bilayer of TiThSe₄
functional: ML-r2SCAN+rVV10
remark: this method failed a lab check
work of separation: 0.29 J/m²

SiMgTaOx glass (Si:Mg:Ta = 79:19:2)
functional: an ML model of a learned potential
density: 2.4 g/cm³